Calculated results with some random noise added

4H-SiC, Al_Si-Be_Si pair by approximate HSE06 => binding energy of the complex formed via Al_Si(0) + Be_Si(0) → Al_Si–Be_Si(0) 0.1 eV